Approximate values from a learned model for materials that may not exist:

Calculations on a neutral Ti-site vacancy in TiCoIr2 (#123) (Ti-rich) with ML-r2SCAN meta-GGA yield a formation energy of 4.71 eV.
With ML-r2SCAN+rVV10 with HSE06 band edges, we obtain for monolayer phosphorene on Sb(01-12) (remark: this method failed a lab check) a Schottky barrier to the conduction band of 0.50 eV.
With ML-r2SCAN meta-GGA, we obtain for LuMo6Se8 (R-3) a shear modulus G of 35.4 GPa.
With ML-r2SCAN meta-GGA, we obtain for Fe3Zn5 (Cmmm) a Drude plasma energy ħΩ_p of 5.76 eV.
With ML-r2SCAN meta-GGA, we obtain for Sc4GeSe3 (#65) an incompressibility of 84 GPa.
With ML-r2SCAN with HSE06's shift, we obtain for melt-quenched amorphous SnO2–In2O3–Al2O3–ZnO (69 mol% SnO2, 11.9 mol% In2O3, 7.1 mol% Al2O3, 11.9 mol% ZnO) (remark: a learned potential made the glass; this method failed a lab check) a predicted optical band gap Eg from the Tauc plot of 2.36 eV.
Calculations on Ru(0001) on TiSi-terminated Ti5Si3(0001) with ML-r2SCAN+rVV10 (remark: this method failed a lab check) yield an ideal work of separation of 4.69 J/m².
With ML-r2SCAN meta-GGA, we obtain for melt-quenched amorphous SiO2–Al2O3–TiO2 (62.3 mol% SiO2, 19.8 mol% Al2O3, 18 mol% TiO2) (remark: a learned potential made the glass) a static dielectric constant of 6.20.
Calculations on cubic TaN(100) on a tetragonal AgYTe2(100) substrate with ML-r2SCAN+rVV10 (remark: this method failed a lab check) yield an ideal work of separation of 0.94 J/m².
Calculations on TiRh5Ga4 (P4/mmm) with ML-r2SCAN meta-GGA yield a formation energy from the elements of -0.77 eV/atom.
Calculations on cubic LiBr(100) on a spinel MgSc2S4(110) substrate with ML-r2SCAN+rVV10 (remark: this method failed a lab check) yield an ideal work of separation of 0.41 J/m².
Calculations on KSrIrWO6 (F-43m) with ML-DFT (PBEsol) yield a static dielectric constant ε0 of 23.0.